Within ML-r2SCAN, a-AlMgLaSiOx (Al:Mg:La:Si = 60:26:10:4) (remark: a learned potential made the glass) is found to have an energy of formation (E_form) of -3.13 eV/atom.